Crystal; Symmetry; Method; Electron band mass [m0]
(ClF₂)(AsF₆) (difluorochloronium hexafluoroarsenate); C2/c, No. 15; ML-r2SCAN+rVV10; 6
BiAuS₂; Pm, No. 6; ML-DFT-r2SCAN; 0.3
Ca₂CrRe₂O₁₂; C2/c, No. 15; ML-DFT-r2SCAN; 8
SrCaMnTiO₆; Pma2, No. 28; ML-r2SCAN+U; 0.5
C8H16HgN6Sn2; C2/c; ML-r2SCAN+rVV10; 1.4
(ClF₆)(BF₄); P4/n, No. 85; ML-DFT-r2SCAN; 6
Sr₂Mg₇VS₁₂; C2/c, No. 15; ML-r2SCAN+rVV10; 7
Cs₂BaSrUPo₃S₃; C2/m, No. 12; ML-r2SCAN+rVV10; 6
Na₂CdCe₂O₆; C2/m, No. 12; ML-DFT-r2SCAN; 37
V₂O₃(SO₃)₂; P2₁/c, No. 14; ML-r2SCAN+rVV10; 6
Y₃BiO₆; P1, No. 1; ML-r2SCAN+rVV10; 1.7
Sr₃₁ZnO₃₂; Pm3̄m, No. 221; ML-DFT-r2SCAN; 0.5
GdBiOTe₂; P4/nmm, No. 129; ML-HSE06 + SOC; 0.17
PbMoF₅; C2/c, No. 15; ML-r2SCAN+U; 0.9
BaTiNb₂O₈; C2/m, No. 12; ML-DFT-r2SCAN; 1.7
CsNaWOF₆; Cmc2₁, No. 36; ML-DFT-r2SCAN; 21
La₂ZrPN₅; I4/mcm, No. 140; ML-DFT-r2SCAN; 0.8
RbKAgNbS₄; Fdd2, No. 43; ML-r2SCAN+rVV10; 2.6
MgAgAs; Pnma, No. 62; ML-DFT-r2SCAN; 0.15
Ba6Bi3Sb; Pmmn; ML-r2SCAN+rVV10; 0.27
Ge3As2Se6; R-3m; ML-r2SCAN+rVV10; 0.20
Rb₂Te(SO₄)₂·6H₂O; P2₁/c, No. 14; ML-r2SCAN+U; 2.5
Li₈Be₅(BO₃)₆; P1̄, No. 2; ML-DFT-r2SCAN; 0.7
NpMoF6; R-3m; ML-r2SCAN+U; 12